Surrogate-model predictions

TiSi(210)/GeAsSe(001) junction / ML-r²SCAN+rVV10 (remark: this method failed a lab check: work of separation) / interface separation energy: 0.92 J/m^2
Fm-3m NdTe(100) on P6/mmm La10Si8O3(10-10) / ML-r²SCAN+rVV10 / interface separation energy: 1.24 J/m^2
Nb₃Te(110)/LuMg(110) junction / ML-r²SCAN+rVV10 / interface separation energy: 3.27 J/m^2
HfSiS(001)/Sm₂O₂Te(102) junction / ML-r²SCAN+rVV10 (remark: this method failed a lab check: work of separation) / interface separation energy: 0.51 J/m^2
LaMg(110)/YB₆(110) junction / ML-r²SCAN+rVV10 / interface separation energy: 3.42 J/m^2
C2/m Hf2Te(001) on Fd-3m HfMo2(110) / ML-r²SCAN+rVV10 / interface separation energy: 2.64 J/m^2
NiAl(110) on SnO(001) (litharge structure) / ML-r²SCAN+rVV10 (remark: this method failed a lab check: a work of adhesion's change between two substrates) / work of interfacial separation per unit area: 0.94 J/m^2
Ti(0001)/ZrSi(010) junction / ML-r²SCAN+rVV10 / interface separation energy: 4.3 J/m^2
NiTe₂(0001)/monoclinic MoO₂(101̄) junction / ML-r²SCAN+rVV10 / interface separation energy: 0.35 J/m^2
corundum-structured In₂O₃(112̄0)–Cd(0001) interface / ML-r²SCAN+rVV10 (remark: this method failed a lab check: a work of adhesion's change between two substrates) / work of interfacial separation per unit area: 0.89 J/m^2
Sr(101̄0)/Ru₂B₃(101̄2) junction / ML-r²SCAN+rVV10 / interface separation energy: 2.66 J/m^2
I4/mmm TiGa3(112) on Pnma NaMgF3(001) / ML-r²SCAN+rVV10 (remark: this method failed a lab check: work of separation) / interface separation energy: 0.63 J/m^2
CuSe₂(010)/PbSe(111) junction / ML-r²SCAN+rVV10 (remark: this method failed a lab check: work of separation) / interface separation energy: 0.33 J/m^2
P63/mmc Zr(0001) on Pnma Sr2Sn(100) / ML-r²SCAN+rVV10 (remark: this method failed a lab check: work of separation) / interface separation energy: 1.43 J/m^2
ZrS₂(0001)/PbS(111) junction / ML-r²SCAN+rVV10 / interface separation energy: 0.27 J/m^2
NiSi(210)–Ce(001) interface / ML-r²SCAN+rVV10 (remark: this method has passed no lab check, and failed one on pairs that react) / work of interfacial separation per unit area: 3.4 J/m^2
LaRh(001)/YPO₄(110) junction / ML-r²SCAN+rVV10 (remark: this method failed a lab check: work of separation) / interface separation energy: 0.96 J/m^2
P21/c LaVO4(010) on Pm-3m Ca3SnO(110) / ML-r²SCAN+rVV10 / interface separation energy: 1.08 J/m^2
Li(110)/NbB₂(101̄1) junction / ML-r²SCAN+rVV10 / interface separation energy: 2.21 J/m^2
N-ended Ta₂N(1̄21̄1)–La(001) interface / ML-r²SCAN+rVV10 (remark: this method has passed no lab check, and failed one on pairs that react) / work of interfacial separation per unit area: 2.64 J/m^2
Fm-3m LaH2(111) on F-43m GaAs(111)B / ML-r²SCAN+rVV10 (remark: this method failed a lab check: work of separation) / interface separation energy: 2 J/m^2
Im-3m Mo(111) on Im-3m Li(111) / ML-r²SCAN+rVV10 / interface separation energy: 2.38 J/m^2
Be(0001) on Ni2Si(101) (Co2Si structure) / ML-r²SCAN+rVV10 (remark: this method has passed no lab check, and failed one on pairs that react) / work of interfacial separation per unit area: 3.38 J/m^2
I-43d Bi4Ge3O12(100) on Pbca ZnAs(100) / ML-r²SCAN+rVV10 / interface separation energy: 0.9 J/m^2